Surrogate-model predictions

1. Cu<sub>3</sub>TaTe<sub>4</sub>(100)/Ba<sub>2</sub>ZrO<sub>4</sub>(001) interface: estimated r2SCAN+rVV10 work of separation 0.82 J m⁻²